Predictions of a model fitted to DFT for known or invented materials (not simulated directly)

[ML-r2SCAN] PbB2O3F2 (P31m): m_e* = 1.09 m₀
[ML-r2SCAN and HSE06] Ba2Ca2OS2F2 (I4/mmm): static dielectric constant ε_0 = 13.5
[ML-r2SCAN+rVV10] amorphous In0.86Ta0.14Ox (remark: a learned potential made the glass): E_form = -2.02 eV/atom
[ML-HSE06+SOC] Al0.375Ga0.625As0.0625Sb0.9375–AlSb0.875As0.125 heterointerface on a (001) GaSb substrate (remark: this method failed a lab check): conduction band step from Al0.375Ga0.625As0.0625Sb0.9375 to AlAs0.125Sb0.875 = 0.14 eV